rhombohedral Y7Fe3O13Cl (space group R3c, rhombohedral); ML-r²SCAN+U; estimated dE_g/d ln V 0.8 eV
orthorhombic AgF2 (space group Pbca, orthorhombic); ML-r²SCAN+rVV10; estimated dE_g/d ln V 1.1 eV
orthorhombic SnAl2GeSe6 (space group Fdd2, orthorhombic); ML-r²SCAN+rVV10; estimated dE_g/d ln V 0.8 eV
rhombohedral K2SrSe2O8 (space group R-3m, rhombohedral); ML-DFT-r2SCAN; estimated dE_g/d ln V -2.6 eV
NdCuS2 (space group P21/c); ML-DFT-r2SCAN (remark: 4f levels left out); estimated dE_g/d ln V 0.3 eV
orthorhombic CuZn2O3 (space group Immm, orthorhombic); ML-DFT-r2SCAN; estimated dE_g/d ln V 0.7 eV
monoclinic K3Rb2CsCl6 (space group C2/m, monoclinic); ML-r²SCAN+rVV10; estimated dE_g/d ln V -3.0 eV
Y7LuO12 (space group Pm); ML-DFT-r2SCAN; estimated dE_g/d ln V -2.8 eV
triclinic Si6AgBi9O27 (space group P-1, triclinic); ML-DFT-r2SCAN; estimated dE_g/d ln V -0.8 eV
tetragonal Ga2CdSiAs4 (space group I-42m, tetragonal); ML-r²SCAN+rVV10; estimated dE_g/d ln V -7.0 eV
tetragonal ZnSrSe2 (space group I-42d, tetragonal); ML-r²SCAN+rVV10; estimated dE_g/d ln V -0.9 eV
trigonal V2Cd2BaO8 (space group P-3, trigonal); ML-DFT-r2SCAN; estimated dE_g/d ln V -1.0 eV